Approximate values from a learned model for real and hypothetical materials.

PtIn6Ge2O9 [#225], boron incorporated on the germanium sublattice (B_Ge), in the growth that favours it most | ML-r²SCAN with HSE06 band edges (remark: further charges may be stable) | formation energy with Fermi level in mid gap 1.44 eV
a-Nb0.7Ba0.3O2.05 on a 4H-SiC substrate | ML-r²SCAN with hybrid band edges (remark: a learned potential made the glass; this method failed a lab check) | electron barrier -0.11 eV
Pt2Sn3/Ge(001) interface | ML-r²SCAN | interface energy 0.68 J/m²
Cu2CdSiSe2S2 [#5], rhodium incorporated on the silicon sublattice (Rh_Si) | ML-HSE (remark: further charges may be stable) | transition level above valence band (0/-1) 1.05 eV
SrRh2Zn4 [#136] | ML-r²SCAN | estimated band gap 0.00 eV
cobalt containing dissolved manganese at 700 kelvin | ML-r²SCAN | free energy of segregation to grain boundaries -0.25 eV
Hf3Ge2SiO12 [#15], interstitial hydrogen (H_i) | an ML model of the study of a defect (r²SCAN, against HSE06's band edges) (remark: further charges may be stable) | defect's formation energy in mid-gap, under the growth that favours it 1.19 eV
NaBiSe2 [#141] | ML-r²SCAN+rVV10 (remark: without LO-TO splitting) | highest zone-center phonon frequency 168 cm-1